Estimates from a network trained on simulations for real and hypothetical materials (not first-principles results).

compound & space group & theory & result \\
\hline
tetragonal Rb$_3$Cd$_2$F$_7$ & I4/mmm & ML-DFT (r2SCAN) & E$_{CB2}$ − E$_{CB1}$ 1.38 eV \\
Be2SnSiP4 & I-4 & ML-r²SCAN+rVV10 & electron effective mass along c 0.51 m0 \\